# Learned estimates of DFT results for known or invented materials (not simulated directly)

We ran ML-r2SCAN+SOC on Mn3Ge2O10 [Cm, monoclinic] and found that its linear-in-k valence-band spin-splitting parameter is 0.050 eV Å.
When RbB3Se5 [C2/m, monoclinic] is calculated with ML-r2SCAN+SOC, the linear-in-k valence-band spin-splitting parameter is 0.000 eV Å.
When CsTl3(SeO4)2 [P-3m1, trigonal] is calculated with ML-r2SCAN+SOC, the linear-in-k valence-band spin-splitting parameter is 0.000 eV Å.
We ran ML-r2SCAN+SOC on Er2S3 [Pnma] and found that its linear-in-k valence-band spin-splitting parameter is 0.000 eV Å.
When Pb2OBrF [Cmme, orthorhombic] is calculated with ML-r2SCAN+SOC, the linear-in-k valence-band spin-splitting parameter is 0.000 eV Å.
We ran ML-r2SCAN+SOC on CdSb2F12 [P-1, triclinic] and found that its linear-in-k valence-band spin-splitting parameter is 0.000 eV Å.
When Mg3LaRhO6 (magnesium lanthanum rhodium oxide) [R-3c, rhombohedral] is calculated with ML-r2SCAN+SOC, the linear-in-k valence-band spin-splitting parameter is 0.000 eV Å.
We ran ML-r2SCAN+SOC on Rb2PbP2O7 [P-1] and found that its linear-in-k valence-band spin-splitting parameter is 0.000 eV Å.
When SbS2F6 [P-3c1, trigonal] is calculated with ML-r2SCAN+SOC, the linear-in-k valence-band spin-splitting parameter is 0.000 eV Å.
We ran ML-r2SCAN+SOC on SrLuAgSe3 (strontium lutetium silver selenide) [C2/m, monoclinic] and found that its linear-in-k valence-band spin-splitting parameter is 0.000 eV Å.
When RbBiF4 (rubidium bismuth fluoride) [Cmcm, orthorhombic] is calculated with ML-r2SCAN+SOC, the linear-in-k valence-band spin-splitting parameter is 0.000 eV Å.
When K8O3F2 [C2/m] is calculated with ML-r2SCAN+SOC, the linear-in-k valence-band spin-splitting parameter is 0.000 eV Å.
When Na3IrF6 (sodium iridium fluoride) [P2_1/c, monoclinic] is calculated with ML-r2SCAN+SOC, the linear-in-k valence-band spin-splitting parameter is 0.000 eV Å.
We ran ML-r2SCAN+SOC on Ra2CaSnSe4 (radium calcium tin selenide) [P2/m, monoclinic] and found that its linear-in-k valence-band spin-splitting parameter is 0.000 eV Å.
When P20H12I2O8 [P-1, triclinic] is calculated with ML-r2SCAN+SOC, the linear-in-k valence-band spin-splitting parameter is 0.000 eV Å.
When CsK2TlCl4 (cesium potassium thallium chloride) [P2/m, monoclinic] is calculated with ML-r2SCAN+SOC, the linear-in-k valence-band spin-splitting parameter is 0.000 eV Å.
We ran ML-r2SCAN+SOC on Ge14H10CdBr2O5 [P2/c, monoclinic] and found that its linear-in-k valence-band spin-splitting parameter is 0.000 eV Å.
When VRbSeI [P3m1] is calculated with ML-r2SCAN+SOC, the linear-in-k valence-band spin-splitting parameter is 0.097 eV Å.
We ran ML-r2SCAN+SOC on RaPa2N4 (radium protactinium nitride) [Fd-3m, cubic] and found that its linear-in-k valence-band spin-splitting parameter is 0.000 eV Å.
We ran ML-r2SCAN+SOC on La2ZnTiO6 (lanthanum zinc titanate) [C2/m, monoclinic] and found that its linear-in-k valence-band spin-splitting parameter is 0.000 eV Å.
We ran ML-r2SCAN+SOC on Ba5Sb2O2 [Ima2] and found that its linear-in-k valence-band spin-splitting parameter is 0.202 eV Å.
We ran ML-r2SCAN+SOC on LiCaAlF6 [P-31c] and found that its linear-in-k valence-band spin-splitting parameter is 0.000 eV Å.
We ran ML-r2SCAN+SOC on Cs2PbCoCl6 (cesium lead cobalt chloride) [C2/c, monoclinic] and found that its linear-in-k valence-band spin-splitting parameter is 0.000 eV Å.
When CsFeO (cesium iron oxide) [P-1, triclinic] is calculated with ML-r2SCAN+SOC, the linear-in-k valence-band spin-splitting parameter is 0.000 eV Å.